# Values estimated by a neural network for materials that may not exist

Compound  Symmetry  System  Theory  Remark  ΔE_f of the defect at midgap under optimal growth conditions for its formation [eV]
trigonal mercury sulfide  P3₂21, #154  Cu interstitial defect  an ML model of the study of a defect (r2SCAN+rVV10, against HSE06's band edges)  further charges may be stable  0.69